Rough figures, taken from calculations and perturbed at random.

What does approximate r2SCAN give for the shift of the band offsets (Si0.75Ge0.25 less Si) of Pb in place of Ge or Si at the interface of Si0.75Ge0.25 on Si(110) (0.6×10¹⁴ per cm²) (remark: the alloy is an ordered stand-in)? -0.02 eV.
The approximate r2SCAN migration barrier (in all three dimensions) for Ni-vacancy-assisted migration of Ni-site Pd in fluorite-type NiSi<sub>2</sub> (remark: In r2SCAN the search met a form with two or more host atoms on other elements' sites, 2.0 eV under the path's top) is about 3.31 eV.
The metastable transition level above valence band (+4/+3) obtained with approximate PBE0 for N on O's site in rutile SnO2 (P42/mnm) (remark: N_O(+4) may not be converged; the host may rearrange around N_O(+4)) is 1.4 eV.
Question: For a bilayer with phosphorene on top of HfS<sub>3</sub>, what is the electron barrier from the lower sheet into the upper in approximate r2SCAN+rVV10 with HSE06 band edges? Answer: about 0.5 eV.
